Machine-learning estimates, not calculations

1. TiSi$_2$(010) (Fddd)/cubic BeS(110) interface: surrogate r2SCAN+rVV10 (remark: this method failed a lab check: work of separation) work of separation 0.8 J/m²
2. tetragonal TaRu(111)/CsCl-type ErMg(100) interface: surrogate r2SCAN+rVV10 work of separation 4 J/m²
3. P-3m1 Zr5Te6(10-11) on Fm-3m SnF3(100): surrogate r2SCAN+rVV10 (remark: this method failed a lab check: work of separation) work of separation 0.5 J/m²
4. orthorhombic PtGe(001)/hcp Er(0001) interface: surrogate r2SCAN+rVV10 work of separation 3.7 J/m²